Machine-learning estimates for materials that may not exist:

* RbAg2TaS4 (I222), (001) surface: ML-DFT-r2SCAN E_surf 0.16 J/m2
* La₂CdSnRh₂(321) surface (I4/mcm): ML-r2SCAN+rVV10 E_surf 1.17 J/m2
* Na₁₂Co₅Sn₃₁(30-1) surface (C2): ML-DFT-r2SCAN E_surf 0.49 J/m2
* MoHg₆P₁₃Te(0001) surface (P-3): ML-r2SCAN+rVV10 E_surf 0.27 J/m2
* Be3PoTe2 (P3m1), (0001) surface: ML-r2SCAN+rVV10 E_surf 0.70 J/m2
* K₂Ca₂YB₃N₆(110) surface (Fmmm): ML-DFT-r2SCAN E_surf 0.96 J/m2
* LiAg₂VO₄(110) surface (Pna2₁): ML-DFT-r2SCAN E_surf 0.46 J/m2
* SrMgGa2Ge2N6 (Pc), (010) surface: ML-DFT-r2SCAN E_surf 1.55 J/m2
* Nb₃Co₈Pt(0001) surface (P3m1): ML-DFT-r2SCAN E_surf 2.38 J/m2
* La2Fe15Al2 (R-3m), (01-12) surface: ML-DFT-r2SCAN E_surf 1.73 J/m2
* LaPtSc₂(041) surface (Cmcm): ML-DFT-r2SCAN E_surf 1.09 J/m2
* Ti₃GaC(100) surface (C2/m): ML-DFT-r2SCAN E_surf 2.01 J/m2